Estimated by a model fitted to DFT

Calculations on interstitially diffusing S in charge state 0 in LaAlO3 (R-3c) (rhombohedral) with ML-estimated r2SCAN yield a diffusion barrier of 1.22 eV.

Calculations on migration of interstitial Zn in Si3N4 (P63/m) (β-phase, charge 0) with ML-predicted HSE06 yield a diffusion barrier of 0.1 eV.

With surrogate HSE06, we obtain for As on N's site next to a vacancy of Al in wurtzite AlN an equilibrium binding energy at mid-gap of 3.32 eV.

Calculations on interstitially diffusing Al in the +1 charge state in Ga2O3 (C2/m) (β-phase) with ML-r2SCAN yield a migration enthalpy of 1.33 eV.

Calculations on the nearest-neighbour pair of a single Ge atom replacing Ti and the Ti monovacancy in anatase TiO2 with estimated HSE06 yield a complex binding energy with E_F at mid-gap of 0.33 eV.

Calculations on a complex of As substituting for O and Mn at an Y site in cubic Y2O3 (Ia-3) with ML-predicted HSE06 (remark: shallow levels aren't counted) yield a location of ε(+4/+3) above the valence band edge of 1.16 eV.

Calculations on the first-neighbour pair formed by the F_Se substitutional defect and Nb substituting for Zn in zinc-blende ZnSe (F-43m) with ML-predicted HSE06 yield a binding energy associated with F_Se(-1) + Nb_Zn(0) → F_Se–Nb_Zn(-1) of 0.9 eV.

With estimated HSE06, we obtain for substitutional Ti on the Zn site with substitutional In on the Zn site as its nearest neighbour in wurtzite ZnO (P63mc) an energy released by the reaction In_Zn(+1) + Ti_Zn(+2) → In_Zn–Ti_Zn(+3) of -0.88 eV.

Calculations on a Mg_Ge substitution next to a F interstitial in diamond-cubic Ge with surrogate HSE06 yield a binding energy for Mg_Ge(-2) + F_i(+1) → Mg_Ge–F_i(-1) of 1.31 eV.

Calculations on one La atom in place of a host Ga atom as a nearest neighbour of one C atom in place of a host Ga atom in wurtzite GaN (P63mc) with surrogate HSE06 yield a binding energy at E_F = the valence band's top of 0.87 eV.

With ML-predicted HSE06, we obtain for As occupying one W site paired with Ta occupying one W site at nearest-neighbour distance in bulk 2H-WS2 (remark: shallow levels aren't counted) a (-1/-2) level measured from the valence band maximum of 0.7 eV.

With ML-predicted HSE06, we obtain for the Ge_Si-Sc_Si pair in silicon a binding energy when E_F lies at mid-gap of 0.1 eV.

With ML-HSE06, we obtain for N_i with charge +3 in SiO2 (α-quartz) a kinetic barrier to long-range diffusion of 1.49 eV.

Calculations on the nearest-neighbour pair of substitutional S on the Te site and Na on the Cd sublattice in zinc-blende CdTe with ML-estimated HSE06 yield a binding energy (positive if they attract) (Fermi level at mid-gap) of 0.39 eV.

Calculations on interstitial O next to substitutional Hf on the O site in monoclinic HfO2 with surrogate HSE06 (remark: shallow levels aren't counted) yield a thermodynamic charge transition level (-1/-2) from the valence band of 4.52 eV.

With ML-predicted HSE06, we obtain for a complex of the Cl interstitial and Re at a site normally held by Ga at nearest-neighbour separation in zinc-blende GaSb (F-43m) a stabilization energy of the pair in Re_Ga(0) + Cl_i(+1) → Re_Ga–Cl_i(+1) of 0.61 eV.

With estimated HSE06, we obtain for Hf on the Zr sublattice adjacent to N at an interstitial site in monoclinic ZrO2 (P21/c) (remark: shallow levels aren't counted) a (-1/-2) level measured from the valence band maximum of 3.56 eV.

Calculations on the 1NN complex of Be on the Al sublattice with S on the O sublattice in α-Al2O3 (R-3c) with ML-HSE06 yield a binding energy for E_F pinned at the conduction band's bottom of 0.65 eV.

With estimated r2SCAN, we obtain for interstitial I [+3] in BN (F-43m) (zinc-blende) a long-range migration barrier of 3.8 eV.

With ML-estimated HSE06, we obtain for H at an interstitial site immediately neighbouring an extra C atom between lattice sites in rock-salt MgO a binding energy with the Fermi level at mid-gap of 1.21 eV.

Calculations on a pair made of C substituting for Ge and vanadium at an interstitial site in hexagonal GeO2 with estimated HSE06 hybrid DFT (remark: shallow levels aren't counted) yield a (0/−) CTL above the VBM of 5.05 eV.

With ML-predicted r2SCAN, we obtain for the N_O–V_O complex [+3] in LiTaO3 (rhombohedral) a kinetic barrier to long-range diffusion of 1.58 eV.

Calculations on interstitial calcium diffusion in ZrSiO4 (I41/amd) (zircon-type, charge +2) with ML-predicted r2SCAN yield a hopping barrier for long-range diffusion of 0.31 eV.

With surrogate HSE06, we obtain for a single C atom replacing O as a nearest neighbour of Ta substituting for In in bixbyite In2O3 a pair binding energy for a Fermi level at the conduction band's bottom of 0.74 eV.